Estimates, from a fitted model

For each compound: ML-estimated electrical resistivity [microhm-centimetres]; ML-estimated Debye temperature [K]
NaAl0.97Ga0.03Ge: 1169, 276
TbCuSi2: 35.5, 437
Y6O5 (No. 12): 72, 439
GdAg13: 10.2, 204
SmGaSn: 61, 277
Nb2AsB0.08C0.92: 43.9, 513
SrAlNiP2 (I4/mmm): 56, 348
Mn7Ga3: 119, 397
Ti2CSe: 55, 621
Yb2PbO2: 133, 201
O7Sr2W2: 38.2, 398
Zr2CO: 30.5, 566
BaGaRe: 234, 150
Ta0.7Hf0.3: 48.7, 194
SeSb: 139, 191
La0.74Lu0.26As: 245, 271
FeBPO (No. 129): 229, 593
YFe0.52Co4.48: 53, 346
CaRu4P12: 724, 584
BaRhO2: 115, 293
Ru0.08Fe0.92: 20.5, 441
La0.37Lu0.63As: 128, 283
Rh0.95Ni0.05Si (No. 62): 115, 454
VGaB: 37.8, 598